Machine-learning estimates, not calculations

We ran ML-estimated r2SCAN+rVV10 on the cubic AuZn(100)/trigonal ZrS<sub>2</sub>(0001) interface (remark: this method failed a lab check: work of separation) and found that its work per unit area to separate the interface into two free surfaces is 1.11 J/m^2.

We ran ML-estimated r2SCAN+rVV10 on the CsCl-type SmRh(110)/MoSi2-type TaNi<sub>2</sub>(001) interface and found that its work per unit area to separate the interface into two free surfaces is 3.4 J/m^2.

When the orthorhombic Ta<sub>5</sub>B<sub>6</sub>(010)/hexagonal LaGa<sub>2</sub>(10-11) interface is calculated with ML-estimated r2SCAN+rVV10, the work per unit area to separate the interface into two free surfaces is 2.9 J/m^2.

When the L12 NbRh<sub>3</sub>(111)/cubic RuAl(111) interface is calculated with ML-estimated r2SCAN+rVV10, the work per unit area to separate the interface into two free surfaces is 4.49 J/m^2.

When the hexagonal MgB<sub>2</sub>(0001)/D022 NbGa<sub>3</sub>(112) interface is calculated with ML-estimated r2SCAN+rVV10, the work per unit area to separate the interface into two free surfaces is 3.82 J/m^2.

When the hcp Er(10-10)/cubic BaO(100) interface is calculated with ML-estimated r2SCAN+rVV10 (remark: this method failed a lab check: work of separation), the work per unit area to separate the interface into two free surfaces is 1.24 J/m^2.

We ran ML-estimated r2SCAN+rVV10 on Pm-3m Ti3AlN(111) on P-3m1 Tm2O2S(0001) (remark: this method failed a lab check: work of separation) and found that its work per unit area to separate the interface into two free surfaces is 2.63 J/m^2.

When Fm-3m Ac(111) on I41md NbAs(103) is calculated with ML-estimated r2SCAN+rVV10, the work per unit area to separate the interface into two free surfaces is 2.39 J/m^2.

We ran ML-estimated r2SCAN+rVV10 on CuPd(110) on Al-terminated Ti<sub>3</sub>AlC<sub>2</sub>(0001) (remark: this method has passed no lab check, and failed one on pairs that react) and found that its reversible work per unit area to separate the interface into two free surfaces is 3.98 J/m^2.

We ran ML-estimated r2SCAN+rVV10 on Pm-3m Cu3Au(100) on Fm-3m RbH(100) (remark: this method failed a lab check: work of separation) and found that its work per unit area to separate the interface into two free surfaces is 0.98 J/m^2.

We ran ML-estimated r2SCAN+rVV10 on Zn(0001) on B-terminated ScB<sub>2</sub>(0001) (remark: this method has passed no lab check, and failed one on pairs that react) and found that its reversible work per unit area to separate the interface into two free surfaces is 2.42 J/m^2.

We ran ML-estimated r2SCAN+rVV10 on the trirutile Bi<sub>2</sub>MgO<sub>6</sub>(110)/rhombohedral SrCN<sub>2</sub>(01-12) interface and found that its work per unit area to separate the interface into two free surfaces is 1.32 J/m^2.

When the TaN(10-11) (P-62m)/bcc Nb(100) interface is calculated with ML-estimated r2SCAN+rVV10, the work per unit area to separate the interface into two free surfaces is 3.74 J/m^2.

We ran ML-estimated r2SCAN+rVV10 on the hexagonal NiAs(10-11)/InSe(0001) (P6<sub>3</sub>/mmc) interface (remark: this method failed a lab check: work of separation) and found that its work per unit area to separate the interface into two free surfaces is 0.67 J/m^2.

We ran ML-estimated r2SCAN+rVV10 on Cmcm CaTi2O4(010) on I4/mmm In(101) and found that its work per unit area to separate the interface into two free surfaces is 1.37 J/m^2.

We ran ML-estimated r2SCAN+rVV10 on the cubic V<sub>3</sub>Sb(110)/cubic Rb<sub>2</sub>Se(110) interface (remark: this method failed a lab check: work of separation) and found that its work per unit area to separate the interface into two free surfaces is 1.07 J/m^2.

When the fcc Rh(110)/triclinic Nb<sub>2</sub>Se<sub>9</sub>(010) interface is calculated with ML-estimated r2SCAN+rVV10 (remark: this method failed a lab check: work of separation), the work per unit area to separate the interface into two free surfaces is 2.55 J/m^2.

When P4/nmm CuMnAs(100) on F-43m ScNiBi(100) is calculated with ML-estimated r2SCAN+rVV10 (remark: this method failed a lab check: work of separation), the work per unit area to separate the interface into two free surfaces is 1.93 J/m^2.

We ran ML-estimated r2SCAN+rVV10 on the bcc Na(100)/hexagonal LiO(10-10) interface (remark: this method failed a lab check: work of separation) and found that its work per unit area to separate the interface into two free surfaces is 0.65 J/m^2.

We ran ML-estimated r2SCAN+rVV10 on the rutile IrO<sub>2</sub>(110)/rock-salt HoS(100) interface and found that its work per unit area to separate the interface into two free surfaces is 3.1 J/m^2.

We ran ML-estimated r2SCAN+rVV10 on the orthorhombic Cr<sub>3</sub>C<sub>2</sub>(101)/cubic CsF(100) interface (remark: this method failed a lab check: work of separation) and found that its work per unit area to separate the interface into two free surfaces is 0.66 J/m^2.

We ran ML-estimated r2SCAN+rVV10 on the cubic Fe(111)/AlB2-type YSi<sub>2</sub>(10-11) interface and found that its work per unit area to separate the interface into two free surfaces is 3.35 J/m^2.

When Im-3m Nb(110) on Pm-3m TbHg(100) is calculated with ML-estimated r2SCAN+rVV10, the work per unit area to separate the interface into two free surfaces is 3.03 J/m^2.

We ran ML-estimated r2SCAN+rVV10 on the orthorhombic OsP<sub>2</sub>(001)/hexagonal ScAl<sub>3</sub>C<sub>3</sub>(0001) interface and found that its work per unit area to separate the interface into two free surfaces is 1.9 J/m^2.